Neither calculated nor measured, every value below is a machine-learned model's estimate of what the named method would find. Some random noise has been added.

The segregation energy (negative when the best interface site is more stable than a site inside the semiconductor) that estimated DFT (r2SCAN) assigns to an interstitial W atom at the interface that Si(111) forms with Zr5Si3 (Mn5Si3 type) (remark: an idealized interface) is -3.86 eV.
For a Cu–Mo defect pair (Cu_i–Mo_i) in wurtzite beryllium oxide (P63mc, hexagonal), the Eb (> 0 is attractive) for neutral pair from neutral constituents expected from estimated hybrid DFT (HSE06) is about 0.1 eV.
With the estimated hybrid DFT (HSE06) functional, the binding energy of the complex (isolated defects minus complex) for neutral pair from neutral constituents for interstitial Fe paired with a S self-interstitial (Fe_i–S_i) in 2H-WS2 (P63/mmc) works out to 1.1 eV.
In this work, the E_bind (neutral defects, positive = bound) for Al on Ge's site next to Al on Ge's site in zinc-blende SiGe (F-43m, an ordered alloy) at the estimated hybrid DFT (HSE06) level is 0.52 eV.
When the Bi(0001)/MoO2(-101) interface after the addition of 13.3 F atoms per square nanometre (remark: this method has passed no lab check, and failed one on pairs that react) is treated with estimated r2SCAN+rVV10, the relaxed work of separation (impurity left on the energetically preferred surface) is about 0.9 J/m².
In this work, the dopant segregation energy (best interface site relative to the semiconductor interior, negative if the interface is preferred) for an extra Zn atom between lattice sites at the interface of Si(111) with an overlayer of TiCr2 (remark: an idealized interface) at the estimated DFT (r2SCAN) level is -1.0 eV.
For an interface between Pd (fcc) and Ge(001) containing a single N interstitial (remark: an idealized interface), we find the estimated DFT (r2SCAN) minimum segregation energy (interface minus semiconductor interior, at the most favourable site) to be -1.43 eV.
Note that the estimated DFT (r2SCAN) bulk-to-interface segregation energy for In occupying one Ge site at the Ge(001) face beneath a layer of Pt (remark: an idealized interface) is -1.0 eV.
Question: For one Co atom in an interstitial position sitting between the amorphous Ga2O3 film and the Ge(001) surface (remark: an idealized interface; a learned potential made the glass), what is the dopant segregation energy in estimated DFT (r2SCAN)? Answer: -0.8 eV.
